Approximate values from a learned model for known or invented materials (not calculations):

| Compound | Symmetry | Method | Remark | κ_L,min [W/(m·K)] |
|---|---|---|---|---|
| Hf4Sc13Ga4Pt18 | R-3m | ML-DFT (r2SCAN) | probably metallic, and in good metals electrons carry most of the heat | 0.67 |
| AlBi₂Te₄ | Fd3̄m, #227 | ML-DFT (r2SCAN) | probably metallic, and in good metals electrons carry most of the heat | 0.26 |